Estimated by a model fitted to DFT

{"compound": "P6/mmm HfB2(10-11)/I4/mcm Hf2Si(001)", "method": "ML-estimated r2SCAN+rVV10", "ideal work of separation [J m⁻²]": 4.69}
{"compound": "Pmn2_1 Ag3PS4(100)/Immm Rb2PtS2(011)", "method": "ML-estimated r2SCAN+rVV10", "ideal work of separation [J m⁻²]": 0.58}
{"compound": "Pm-3m PdCu3(111)/I-42d CuInTe2(001)", "method": "ML-estimated r2SCAN+rVV10", "remark": "this method failed a lab check: work of separation", "ideal work of separation [J m⁻²]": 1.74}
{"compound": "Im-3m Nb(110)/P6_3/mcm Hf5Si3(10-10)", "method": "ML-estimated r2SCAN+rVV10", "ideal work of separation [J m⁻²]": 4.19}
{"compound": "R-3c CaCO3(0001)/R-3m Ba3V2O8(0001)", "method": "ML-estimated r2SCAN+rVV10", "ideal work of separation [J m⁻²]": 0.59}
{"compound": "P4/mmm FePd(101)/P6/mmm CoSn(0001)", "method": "ML-estimated r2SCAN+rVV10", "ideal work of separation [J m⁻²]": 3.94}
{"compound": "Fm-3m K2O(111)/I4/mmm CaO2(001)", "method": "ML-estimated r2SCAN+rVV10", "ideal work of separation [J m⁻²]": 0.43}
{"compound": "R-3m Ba3Nb2O8(01-12)/Pmn2_1 Cu2CdSiS4(010)", "method": "ML-estimated r2SCAN+rVV10", "ideal work of separation [J m⁻²]": 0.63}
{"compound": "P6_3mc Ru7B3(10-10)/Cmcm InI(010)", "method": "ML-estimated r2SCAN+rVV10", "remark": "this method failed a lab check: work of separation", "ideal work of separation [J m⁻²]": 1.62}
{"compound": "P6_3/mmc Co(10-10)/R-3m Sr3V2O8(0001)", "method": "ML-estimated r2SCAN+rVV10", "remark": "this method failed a lab check: work of separation", "ideal work of separation [J m⁻²]": 0.9}
{"compound": "Fm-3m Ag(111)/Pm-3m LaB6(111)", "method": "ML-estimated r2SCAN+rVV10", "ideal work of separation [J m⁻²]": 1.6}
{"compound": "Fm-3m Rb2Te(110)/Fm-3m Cs2GeF6(110)", "method": "ML-estimated r2SCAN+rVV10", "ideal work of separation [J m⁻²]": 0.5}
{"compound": "I4/mmm NbPd3(101)/Cmcm Hf3AlN(001)", "method": "ML-estimated r2SCAN+rVV10", "ideal work of separation [J m⁻²]": 3.97}
{"compound": "P6_222 NbSi2(10-11)/Cmcm HfTe5(010)", "method": "ML-estimated r2SCAN+rVV10", "ideal work of separation [J m⁻²]": 1.02}
{"compound": "P2_1/m TaSe3(001)/F-43m TiCoSb(110)", "method": "ML-estimated r2SCAN+rVV10", "remark": "this method failed a lab check: work of separation", "ideal work of separation [J m⁻²]": 1.4}
{"compound": "Fm-3m Co2MnGa(110)/Fd-3m MgAl2O4(110)", "method": "ML-estimated r2SCAN+rVV10", "remark": "this method failed a lab check: work of separation", "ideal work of separation [J m⁻²]": 1.61}